{"formula": "MnTa₂Ir", "sg": "I4̄m2", "xc": "ML-r2SCAN", "Drude plasma energy ħΩ_p [eV]": 3.5}
{"formula": "Pt₃GaSi₂", "sg": "P2₁/m", "xc": "ML-r2SCAN", "modulus of rigidity [GPa]": 63}
{"formula": "Sc₂Cr₂O₇", "sg": "C2/m", "xc": "ML-r²SCAN+U and HSE06", "ε_∞": 4.4}
{"formula": "Ca₂NiZn₄Ga₃", "sg": "P4̄m2", "xc": "ML-r2SCAN", "bulk modulus K [GPa]": 70}
{"formula": "a-Si₀.₇Mg₀.₃O₀.₅₃₈N₀.₇₇₅", "xc": "ML-r²SCAN+rVV10", "remark": "a learned potential made the glass", "Young modulus [GPa]": 168}
{"formula": "Fm-3m BaS(100) on R-3m RbDyO2(10-11)", "xc": "ML-r²SCAN+rVV10", "remark": "this method failed a lab check", "interfacial work of separation [J/m²]": 0.5}
{"formula": "Co3B on InAs(001)", "xc": "ML-r²SCAN with HSE06 band edges", "remark": "this method failed a lab check", "n-type SBH [eV]": -0.3}
{"formula": "CdAl₂O₄", "sg": "Fd3̄m", "xc": "ML-DD-RSH-CAM with spin-orbit coupling", "predicted E_gap [eV]": 6.2}
{"formula": "amorphous Si46Ti30Y24 oxynitride with 7% N", "xc": "ML-HSE06", "remark": "a learned potential made the glass", "predicted electronic band gap taking tail states into account [eV]": 4.0}
{"formula": "NaAlSe₂(110) surface", "sg": "I4/mcm", "xc": "ML-r2SCAN", "ionization energy [eV]": 4.3}
{"formula": "Na₂Sc₃Ga₃N₂O₆", "sg": "P2₁/m", "xc": "ML-r2SCAN", "enthalpy of formation [eV atom⁻¹]": -2.3}
{"formula": "GdY₃V₄O₁₆", "sg": "C222", "case": "vanadium self-interstitial", "xc": "ML-r²SCAN with HSE06 band edges", "remark": "further charges may be stable", "(0/+) defect level above the top of the valence band [eV]": 3.6}
{"formula": "CsYS₂(101̄0) surface", "sg": "P6₃/mmc", "xc": "ML-r²SCAN+rVV10", "ionization energy [eV]": 4.4}
{"formula": "a-(B₂O₃)₀.₆₁(Y₂O₃)₀.₂₃(Nb₂O₅)₀.₁₆", "xc": "ML-r²SCAN+rVV10", "remark": "a learned potential made the glass", "Young modulus [GPa]": 70}
{"formula": "Zn₂Hg₄TeAsBrO₁₀(112̄0) surface", "sg": "R3m", "xc": "ML-r²SCAN+rVV10", "ionization energy [eV]": 6.2}
{"formula": "Sr₃Al₃Ge₂TaO₁₄", "sg": "P1", "case": "300 K", "xc": "ML-r2SCAN", "isotopically pure lattice thermal conductivity [W m-1 K-1]": 2.2}
{"formula": "Mg₄Zn₆Se₃S₅O₂", "sg": "P4̄m2", "xc": "ML-HSE06", "ε_∞": 4.6}
{"formula": "Sr₂BiIn₃O₈", "sg": "R3m", "xc": "ML-r²SCAN, quasi-harmonic to first order", "α_V/3 at room temperature (r2SCAN) [×10⁻⁶ K⁻¹]": 5}
{"formula": "BaCo₂(AsO₄)₂(0001) surface", "sg": "R3̄", "case": "from the bulk band edges", "xc": "ML-r²SCAN+U", "ionization energy [eV]": 4.7}
{"formula": "P21/c Ag2SiS3(001) on Pm-3m CoAl(111), fit 3", "xc": "ML-r²SCAN+rVV10", "remark": "this method failed a lab check", "interfacial work of separation [J/m²]": 2.2}
{"formula": "Sc6Sb2TeI6", "sg": "P-3m1", "xc": "ML-r2SCAN", "predicted E_gap [eV]": 0.0}
{"formula": "Pd₃B/c-BN(110)", "xc": "ML-r²SCAN with HSE06 band edges", "remark": "this method failed a lab check", "n-type SBH [eV]": 2.6}
{"formula": "BiOs electrode on ZrO₂", "xc": "ML-r2SCAN", "remark": "a learned potential made the glass; this method failed a lab check", "effective gate work function φ_m,eff [eV]": 4.3}
{"formula": "a-(Al₂O₃)₀.₃₃₈(SnO₂)₀.₄₉₆(Bi₂O₃)₀.₁₆₅", "xc": "ML-r2SCAN", "remark": "a learned potential made the glass", "static dielectric constant ε_0": 14}